- ZrIr$_3$ on a cadmium selenide (000$\bar{1}$) substrate: ML-r²SCAN with HSE06 band edges (remark: this method failed a lab check) Schottky barrier height for electrons 0.2 eV
- Ba$_5$SrCdSb$_7$P [Cmc2$_1$, #36], Cu at an interstitial site (Cu$_{\mathrm{i}}$): an ML model of the study of a defect (r²SCAN+rVV10, against HSE06's band edges) (remark: further charges may be stable) formation energy of the defect with the Fermi level at mid-gap, under growth conditions that favour it 0.7 eV
- M'-type GdTaO$_4$(100) surface: ML-r²SCAN γ$_{surf}$ 1.1 J/m^2
- Sr4CaO5 [I4/mmm]: ML-r²SCAN+rVV10 B$_0$ 100 GPa
- Zn$_2$Si$_2$TeS$_6$ [I422, #97]: ML-r²SCAN+rVV10 effective mass of holes 1.7 mₑ
- Co$_{80}$Si$_{16}$P$_4$ metallic glass: ML-r²SCAN (remark: a learned potential made the glass; the modulus is about 15% above a fully relaxed glass's) elastic modulus 168 GPa
- ScBiO$_3$ [R3, #146]: ML-r²SCAN+U (remark: without LO-TO splitting) highest-frequency Γ mode without LO–TO splitting 641 1/cm
- La$_4$SnCBi [Cmcm, #63]: ML-r²SCAN orientation-averaged linear expansion coefficient α(300 K) 11 ppm/°C
- Y$_2$Hf$_2$N$_3$(31$\bar{1}$) surface [C2/m, #12]: ML-r²SCAN E$_{vac}$ − E$_F$ 2.8 eV
- amorphous 82.5TiO$_2$·5.8Nb$_2$O$_5$·11.6PbO: ML-r²SCAN+rVV10 (remark: a learned potential made the glass) elastic modulus 101 GPa
- CrSi on Si(001), with segregated Te: ML-r²SCAN with HSE06 band edges (remark: this method failed a lab check) Schottky barrier height for electrons 0.5 eV
- NdCoO2 [I4/mmm]: ML-HSE06 (remark: 4f levels left out) estimated bandgap 1.0 eV
- CdSbP [C2]: ML-r²SCAN and r²SCAN+rVV10 static dielectric constant ε$_0$ 22
- GeRh$_6$N [P4/mmm, #123]: ML-HSE06 estimated bandgap 0.0 eV
- a-Ta$_{34}$K$_{29}$Te$_{37}$: ML-r²SCAN with HSE06's shift (remark: a learned potential made the glass; this method failed a lab check) estimated optical band gap (Tauc) 1.8 eV
- a-B$_{60}$C$_{32}$N$_8$ (2.160 g/cm3): ML-r²SCAN+rVV10 (remark: a learned potential made the glass) elastic modulus 246 GPa